Formula, Space group, Theory, Imaginary part of the interband dielectric function at 2 eV
BBaGe2Ru2, P4/mmm, ML-r²SCAN, 13.3
ErFeGaNi2Zn11, C2, ML-r²SCAN, 24.7
AlYPtZn, F-43m, ML-r²SCAN, 15.7
Pt6RhSn5, Immm, ML-r²SCAN, 18.6